Estimates for ideal, clean interfaces

With ML-predicted r²SCAN+rVV10, we obtain for BaO$_2$ (001) [I4/mmm]/BaSe$_3$ (001) [P-42$_1$m] a work per unit area to separate the interface into two free surfaces of 0.3 J m⁻². With ML-predicted r²SCAN+rVV10, we obtain for Pd (111) [Fm-3m]/TaTe$_2$ (20-1) [C2/m] a work per unit area to separate the interface into two free surfaces of 1.7 J m⁻². With ML-predicted r²SCAN+rVV10, we obtain for IrSi (101) [Pnma]/LaBi (100) [Fm-3m] a work per unit area to separate the interface into two free surfaces of 1.7 J m⁻². With ML-predicted r²SCAN+rVV10, we obtain for CoGe$_2$ (111) [Cmce]/GaP (100) [F-43m] (remark: this method failed a lab check: work of separation) a work per unit area to separate the interface into two free surfaces of 2 J m⁻². With ML-predicted r²SCAN+rVV10, we obtain for LaTe (100) [Fm-3m]/KH (100) [Fm-3m] (remark: this method failed a lab check: work of separation) a work per unit area to separate the interface into two free surfaces of 0.4 J m⁻². With ML-predicted r²SCAN+rVV10, we obtain for Sc$_2$C (01-11) [P-3m1]/Bi (01-12) [R-3m] a work per unit area to separate the interface into two free surfaces of 1.8 J m⁻². With ML-predicted r²SCAN+rVV10, we obtain for P63mc BeO(10-10) on R-3m RbTmS2(10-14) a work per unit area to separate the interface into two free surfaces of 0.9 J m⁻². Calculations on F-43m AlP(110) on I4mm BaSrTi2O6(110) [perovskite (100)] with ML-predicted r²SCAN+rVV10 yield a work per unit area to separate the interface into two free surfaces of 1.2 J m⁻². Calculations on P-4m2 CdZnTe2(112) [zincblende (110)] on Fm-3m Mg2Si(110) with ML-predicted r²SCAN+rVV10 yield a work per unit area to separate the interface into two free surfaces of 1.3 J m⁻². With ML-predicted r²SCAN+rVV10, we obtain for AcH$_2$ (111) [Fm-3m]/Ta$_2$GaC (0001) [P6$_3$/mmc] a work per unit area to separate the interface into two free surfaces of 2.4 J m⁻². With ML-predicted r²SCAN+rVV10, we obtain for Cmcm AgCuS(010) on Pnma BaH2(100) a work per unit area to separate the interface into two free surfaces of 0.9 J m⁻². With ML-predicted r²SCAN+rVV10, we obtain for Pd$_2$Ge (11-21) [P-62m]/As$_2$Te$_3$ (100) [C2/m] (remark: this method failed a lab check: work of separation) a work per unit area to separate the interface into two free surfaces of 0.9 J m⁻². With ML-predicted r²SCAN+rVV10, we obtain for I41/amd YSi2(103) on R3m NiS(10-11) a work per unit area to separate the interface into two free surfaces of 1.8 J m⁻². With ML-predicted r²SCAN+rVV10, we obtain for CdF$_2$ (110) (fluorite structure) with a Be (0001) overlayer (remark: this method failed a lab check: a work of adhesion's change between two substrates) a reversible work per unit area to separate the interface into two free surfaces of 1.3 J m⁻². Calculations on Cu$_3$Au (100) [Pm-3m]/Ac (110) [Fm-3m] with ML-predicted r²SCAN+rVV10 yield a work per unit area to separate the interface into two free surfaces of 2.5 J m⁻². Calculations on P42/n Zr3Si(100) on I-42d ZnGeP2(100) with ML-predicted r²SCAN+rVV10 (remark: this method failed a lab check: work of separation) yield a work per unit area to separate the interface into two free surfaces of 3.4 J m⁻². Calculations on P-3m1 Ni2In3(0001) on I4/mcm BaTe2(100) with ML-predicted r²SCAN+rVV10 (remark: this method failed a lab check: work of separation) yield a work per unit area to separate the interface into two free surfaces of 1.1 J m⁻². With ML-predicted r²SCAN+rVV10, we obtain for MgAg (110) [Pm-3m]/VB$_2$ (10-11) [P6/mmm] a work per unit area to separate the interface into two free surfaces of 2.4 J m⁻². With ML-predicted r²SCAN+rVV10, we obtain for Im-3m V(100) on P63/mmc Ti2AlN(0001) a work per unit area to separate the interface into two free surfaces of 4.1 J m⁻². Calculations on MgTiO$_3$ (10−14) (ilmenite structure) with a CuPd (110) overlayer with ML-predicted r²SCAN+rVV10 (remark: this method failed a lab check: a work of adhesion's change between two substrates) yield a reversible work per unit area to separate the interface into two free surfaces of 1.1 J m⁻². Calculations on PdHg (101) [P4/mmm]/Mo (100) [Im-3m] with ML-predicted r²SCAN+rVV10 yield a work per unit area to separate the interface into two free surfaces of 3.2 J m⁻². Calculations on P6/mmm TaB2(10-11) on Fm-3m Co(110) with ML-predicted r²SCAN+rVV10 yield a work per unit area to separate the interface into two free surfaces of 3.6 J m⁻².